Estimated by a model fitted to DFT

| compound | functional | work of separation [J/m²] |
|---|---|---|
| Rh(111) (Fm-3m) on Ni3S2(21-31) (R32) | ML-predicted r2SCAN+rVV10 | 2.57 |